Learned estimates of DFT results (not calculations)

ML-HSE run on amorphous Mg53Se47 oxide (remark: a learned potential made the glass) finished: predicted bandgap energy with band tails included = 4.6 eV
ML-r²SCAN run on amorphous silicon yttrium scandium oxynitride (Si0.85Y0.12Sc0.03O1.003N0.615) (remark: a learned potential made the glass) finished: predicted bandgap energy with band tails included = 3.4 eV
ML-HSE run on amorphous Si0.44Al0.29La0.27O1.72 (remark: a learned potential made the glass) finished: predicted bandgap energy with band tails included = 5.7 eV
ML-r2SCAN+D3 run on amorphous Ir37Si17Te46 (remark: a learned potential made the glass) finished: predicted bandgap energy with band tails omitted = 1.9 eV
ML-HSE run on amorphous Te0.43S0.22As0.2Ge0.15 (remark: a learned potential made the glass) finished: predicted bandgap energy with band tails omitted = 1.6 eV
ML-HSE run on amorphous Ge0.39S0.38As0.23 (remark: a learned potential made the glass) finished: predicted bandgap energy with band tails omitted = 1.9 eV
ML-r²SCAN run on amorphous aluminum silicon yttrium oxynitride (Al0.53Si0.4Y0.07O1.551N0.099) (remark: a learned potential made the glass) finished: predicted bandgap energy with band tails included = 3.9 eV
ML-HSE run on amorphous silicon aluminum yttrium oxynitride (Si0.62Al0.23Y0.15O1.362N0.299) (remark: a learned potential made the glass) finished: predicted bandgap energy with band tails included = 4.8 eV
ML-r²SCAN run on amorphous tellurium strontium aluminum oxynitride (Te0.47Sr0.41Al0.12O1.23N0.2) (remark: a learned potential made the glass) finished: predicted bandgap energy with band tails included = 2.5 eV
ML-r2SCAN+D3 run on amorphous Te0.53Se0.34Sb0.13 (remark: a learned potential made the glass) finished: predicted bandgap energy with band tails omitted = 0.9 eV
ML-HSE run on amorphous Se0.66Te0.15Si0.14As0.05 (remark: a learned potential made the glass) finished: predicted bandgap energy with band tails omitted = 2.1 eV
ML-r2SCAN+D3 run on amorphous Ga0.64Se0.14As0.12Si0.1 (remark: a learned potential made the glass) finished: predicted bandgap energy with band tails omitted = 1.6 eV
ML-HSE run on amorphous As65La35 oxynitride with 17% N (remark: a learned potential made the glass) finished: predicted bandgap energy with band tails included = 3.9 eV
ML-HSE run on amorphous S0.48Ge0.44Al0.08 (remark: a learned potential made the glass) finished: predicted bandgap energy with band tails omitted = 2.1 eV
ML-r2SCAN+D3 run on amorphous Se0.48Te0.34Sb0.14Si0.04 (remark: a learned potential made the glass) finished: predicted bandgap energy with band tails omitted = 1.1 eV
ML-HSE run on amorphous Si0.68Ta0.32O2.16 (remark: a learned potential made the glass) finished: predicted bandgap energy with band tails included = 5.3 eV
ML-r2SCAN+D3 run on amorphous Ge18Si21S49Se12 (remark: a learned potential made the glass) finished: predicted bandgap energy with band tails omitted = 2.3 eV
ML-r2SCAN+D3 run on amorphous Se0.49Ge0.22Si0.16Sb0.13 (remark: a learned potential made the glass) finished: predicted bandgap energy with band tails omitted = 1.5 eV
ML-r²SCAN run on amorphous silicon lanthanum oxynitride (Si0.73La0.27O1.156N0.472) (remark: a learned potential made the glass) finished: predicted bandgap energy with band tails included = 3.4 eV
ML-HSE run on amorphous Se0.38As0.28Te0.16S0.11Si0.07 (remark: a learned potential made the glass) finished: predicted bandgap energy with band tails omitted = 2.1 eV
ML-HSE run on amorphous Te0.49Se0.31Sb0.2 (remark: a learned potential made the glass) finished: predicted bandgap energy with band tails omitted = 1.2 eV
ML-r²SCAN run on amorphous Ti0.52Si0.4Y0.08O1.96 (remark: a learned potential made the glass) finished: predicted bandgap energy with band tails included = 3.1 eV
ML-r²SCAN run on amorphous Al0.56Ga0.34Y0.1Ox (remark: a learned potential made the glass) finished: predicted bandgap energy with band tails included = 3.7 eV
ML-r2SCAN+D3 run on amorphous Se0.57Te0.21Ga0.14As0.08 (remark: a learned potential made the glass) finished: predicted bandgap energy with band tails omitted = 1.2 eV